ML-r2SCAN+rVV10 predicts that NaZnSb2 (space group Pmmn) has an interband imaginary permittivity ε″ at 1 eV of 8.7.
ML-r2SCAN+rVV10 predicts that rhombohedral La8Sb3Te4Se (space group R-3m) has an interband imaginary permittivity ε″ at 1 eV of 1.97.
ML-r2SCAN gives triclinic Hf2AlZnGa2 (space group P-1) an interband imaginary permittivity ε″ at 1 eV of 31.2.
ML-r2SCAN predicts that tetragonal WPdZn (space group P4/nmm) has an interband imaginary permittivity ε″ at 1 eV of 38.7.
ML-r2SCAN predicts that monoclinic HfPdAg (space group C2) has an interband imaginary permittivity ε″ at 1 eV of 13.2.
ML-r2SCAN gives rhombohedral In3ZnGa3 (space group R-3m) an interband imaginary permittivity ε″ at 1 eV of 78.
ML-r2SCAN gives Y6V3Co27Si5 (space group Immm) an interband imaginary permittivity ε″ at 1 eV of 44.6.
ML-r2SCAN predicts that tetragonal VPt9Ga2 (space group P4/mmm) has an interband imaginary permittivity ε″ at 1 eV of 39.2.
ML-r2SCAN predicts that hexagonal Co3Ni4Pt3W (space group P-6m2) has an interband imaginary permittivity ε″ at 1 eV of 55.4.
ML-r2SCAN predicts that Y2Cu3Al9 (space group C2/c) has an interband imaginary permittivity ε″ at 1 eV of 46.3.
ML-r2SCAN predicts that tetragonal YSc2CoOs (space group I4mm) has an interband imaginary permittivity ε″ at 1 eV of 30.8.
ML-r2SCAN predicts that Sr3In9FePd2 (space group Pmmm) has an interband imaginary permittivity ε″ at 1 eV of 40.5.